Values estimated by a neural network for materials that may not exist (not calculations):

[ML-r2SCAN+U+rVV10] YLu3Zn2O8 in No. 146: estimated band gap = 3.3 eV
[ML-r²SCAN] MgCu2 on top of α-Ga2O3(11-20): interface energy = -2.4 J/m²
[ML-r2SCAN+rVV10] (001) MgMnP surface in No. 129: work function = 3.0 eV
[ML-r2SCAN+rVV10] CuZn(110) on Ti2N(101) (anti-rutile structure) (remark: this method failed a lab check): work of separation = 2.7 J/m²
[ML-r²SCAN] (10-1) La3Co2Mg2 surface in No. 12: work function = 2.8 eV
[ML-r2SCAN with HSE06's shift] a-(Nb2O5)0.429(PbO)0.571 (remark: a learned potential made the glass; this method failed a lab check): estimated Tauc gap = 3.9 eV
[ML-r2SCAN+rVV10 with HSE06 band edges] GeSe monolayer on a RuAl(110) electrode (remark: this method failed a lab check): electron barrier = 0.9 eV
[ML-r2SCAN, quasi-harmonic to first order] PrSbSnO6 in No. 149: mean linear thermal expansion at 300 K by r2SCAN = 4 10⁻⁶/K
[ML-r2SCAN+U] Sr6TlMn(InO3)6 in No. 2, 300 K: isotopically pure lattice thermal conductivity = 2.5 W/(m K)
[ML-r2SCAN+rVV10] C34H32CoN6O6 in P-1: estimated band gap = 1.6 eV
[ML-r2SCAN+rVV10] C9H16Cl2NO8Ac in P-1: hole mass = 9 m_e
[ML-r²SCAN] W in the Al matrix (T = 700 K): free energy of segregation to grain boundaries = -0.4 eV
[ML-RPBE] (121) KRh3Sn3 surface in No. 59: adsorption energy of N by RPBE = 0.6 eV
[ML-r²SCAN] Ta2HfSi3 in No. 59, pair of Hf_Si and Si_Hf antisite defects, charge: 0: energy to exchange two nearby atoms = 3.4 eV
[ML-r2SCAN+rVV10 with HSE06 band edges] P-3m1 CaO2H2(0001) on Pm-3m PbTiO3(110), fit 2: valence offset (film less substrate) = -1.2 eV
[ML-r2SCAN+rVV10] Pt(111) bonded to Zr-terminated Zr2SnC(0001) (remark: this method failed a lab check): work of separation = 5.9 J/m²
[ML-r²SCAN] (121) PrTaAl3GaB2 surface in No. 74: surface energy = 1.5 J/m2
[ML-HSE06] ordered Ba1.6Sr2.4SnN4 in No. 5: estimated band gap = 1.9 eV
[ML-HSE06] Na4Tl2S6 in Cmce: estimated band gap = 1.5 eV
[ML-r²SCAN] CaAl2O(BO3)2 in R-3c, at 300 K: isotopically pure lattice thermal conductivity = 4 W/(m K)
[ML-r2SCAN+rVV10] Cr3NbS8 in Cm: estimated band gap = 0.0 eV
[ML-r2SCAN+rVV10 with HSE06 band edges] Mg2Si(110)/MgGeN2(100) heterointerface: valence offset (film less substrate) = 2.2 eV
[ML-r²SCAN] MgVTe2 in No. 122: estimated band gap = 0.6 eV
[ML-r2SCAN+U+rVV10, with HSE06's ε∞] La3WO7 in No. 63: static dielectric constant = 41
[ML-r2SCAN with HSE06 band edges] AgSeO3F in No. 4, F_{O}, in the growth limit that most favours this defect (remark: further charges may be stable): formation energy with Fermi level in mid gap = 0.5 eV
[ML-HSE06] Rb2Mg2BiAs in No. 99, V_{As} (remark: further charges may be stable): transition level above valence band (0/-1) = 1.5 eV
[ML-r2SCAN and r2SCAN+rVV10] VSbTe2Se in No. 14: static dielectric constant = 28
[ML-r2SCAN+rVV10 with HSE06 band edges] monolayer Sb2Te3 on Ti(0001) (remark: this method failed a lab check): electron barrier = -0.2 eV
[ML-r²SCAN] BaSnSc2O6 in Cm: estimated band gap = 3.8 eV
[ML-r²SCAN] (201) LaRh2Si2 surface in No. 129: work function = 3.7 eV
[ML-r2SCAN+rVV10] GeS monolayer on a 1T-TaS2 electrode: unrelaxed work of separation = 0.3 J/m²
[ML-r2SCAN with HSE06 band edges] Nb2AlC on top of diamond(110) (remark: this method failed a lab check): electron barrier = 4.4 eV